Values estimated by a neural network for possibly hypothetical materials (not first-principles results)

Calculations on BiSb3O9 (P21/m) with ML-r2SCAN yield a m_h* of 3.8 m₀.

With ML-r2SCAN, we obtain for CaNi2Fe4 (I4/mmm) a ΔH_f of 0.08 eV atom⁻¹.

With ML-r2SCAN+rVV10, we obtain for LaZnSe2(11-1) (P21/c) an ionization potential of 4.51 eV.

Calculations on Ni2Si/In2AsP(110) with ML-r2SCAN yield a γ_int of 1.30 J/m^2.

With ML-HSE06 + SOC, we obtain for the interface of InAs with In0.125Al0.625Ga0.25P0.375Sb0.625, (110) orientation, at the in-plane lattice constant of MgS0.625Te0.375 (remark: this method failed a lab check) a conduction band offset (In0.125Al0.625Ga0.25P0.375Sb0.625 relative to InAs) of 1.07 eV.

Calculations on Ni3Y on amorphous Al2O3 with 7 O/nm² between them with ML-r2SCAN (remark: a learned potential made the glass) yield an unrelaxed work of adhesion of 2.92 J/m^2.

With ML-r2SCAN+rVV10 with HSE06 band edges, we obtain for Fm-3m ThSe(100)/P31c Si3N4(10-10) (remark: this method failed a lab check) an n-type Schottky barrier height of 3.36 eV.

With ML-r2SCAN+U, we obtain for CsZnLuCl6 (C2/m) an electron effective mass of 0.68 m₀.

Calculations on Zr and Ga on each other's sites in Zr10InGa8Pt4 (Cmmm) (charge: 0) with ML-r2SCAN yield a formation energy of a close antisite pair of 1.65 eV.

With ML-r2SCAN, we obtain for a neutral N vacancy (V(N)) in GaGe3N2 (P63/mmc) (N-rich) a ΔE_f of 1.54 eV.

With ML-r2SCAN with HSE06 band edges, we obtain for V3Si/ZnTe(001) (remark: this method failed a lab check) an n-type Schottky barrier height of 1.46 eV.

Calculations on a neutral Bi vacancy in Bi6CaO8 (Fm-3m) (Bi-rich) with ML-r2SCAN+U yield a ΔE_f of -0.24 eV.

With ML-r2SCAN+rVV10, we obtain for K4Ba3Be2SnP6 (P1) an electron effective mass of 0.87 m₀.

Calculations on Fm-3m NbN(100) on P63mc AlN(0001)B, fit 2 with ML-r2SCAN+rVV10 with HSE06 band edges (remark: this method failed a lab check) yield an n-type Schottky barrier height of 2.22 eV.

Calculations on Sr2Dy9Cu7Ge3S25 (P-4) with ML-r2SCAN+rVV10 yield a B_0 of 77 GPa.

Calculations on F-43m GaN(110) on P63/mmc LaSeF(10-10) with ML-r2SCAN+rVV10 with HSE06 band edges yield a valence band offset (GaN relative to LaSeF) of -0.62 eV.

Calculations on CdLuAlO4(100) (Pnma) with ML-r2SCAN yield an ionization potential of 5.42 eV.

With ML-r2SCAN, we obtain for Sr3La3Cu4Ag6 (P4/nmm) a B_0 of 45.0 GPa.

With an ML model of a dielectric-dependent hybrid + SOC, we obtain for the interface of KTaO3 with AgTaO3, (001) orientation, at the in-plane lattice constant of SrSnO3 (remark: this method failed a lab check) a valence band offset (KTaO3 relative to AgTaO3) of -0.55 eV.

Calculations on a neutral O vacancy in SrLaMnNbO6 (P21) (O-rich) with ML-r2SCAN+rVV10 yield a ΔE_f of 6.22 eV.

Calculations on La7Al4Zn3F2 (Cmcm) with ML-r2SCAN yield a ΔH_f of -1.05 eV atom⁻¹.

With ML-r2SCAN, we obtain for Se2Nb2Zn (C2/m) a plasma energy ħω_p of 2.19 eV.

Calculations on Rb6PdH2 (C2/m) with ML-r2SCAN (remark: without LO-TO splitting) yield a top zone-centre optical mode of 645 cm^-1.

Calculations on Hf2In2Si3Te (Pmmn) with ML-r2SCAN+rVV10 yield an estimated energy band gap of 0.00 eV.